Estimated by a model fitted to DFT

We ran ML-estimated r2SCAN+rVV10 on gold (100)/palladium monogermanide (011) and found that its interfacial work of separation is 2.25 J m⁻².
We ran ML-estimated r2SCAN+rVV10 on the Al₃Sc (111)–lithium tantalate (10−10) (lithium niobate structure) interface (remark: this method failed a lab check: a work of adhesion's change between two substrates) and found that its interfacial work of separation is 1.28 J m⁻².